Estimated by a model fitted to DFT

We ran ML-estimated r2SCAN+rVV10 on cubic C(110)/trigonal Li2CeN2(0001) and found that its work of separation W_sep is 1.12 J m⁻². We ran ML-estimated r2SCAN+rVV10 on cubic Laves phase NdPt2(110)/orthorhombic Sr2Nb2O7(010) (remark: this method failed a lab check: work of separation) and found that its work of separation W_sep is 1.37 J m⁻². We ran ML-estimated r2SCAN+rVV10 on cubic Fe(100)/tetragonal SrTiN2(001) (remark: this method failed a lab check: work of separation) and found that its work of separation W_sep is 0.74 J m⁻². When trigonal CaZn2P2(10-11)/rhombohedral BaSnF6(11-20) is calculated with ML-estimated r2SCAN+rVV10, the work of separation W_sep is 0.43 J m⁻².